ML estimates (not first-principles results):

crystal	symmetry	functional	result
Bi6Cu2Hg3O24V	Cm	ML-r²SCAN	interband contribution to ε2 at 0.5 eV 4.38
In5La4Pt2	P2/m	ML-r²SCAN	optical reflectivity R at 550 nm 54.4 %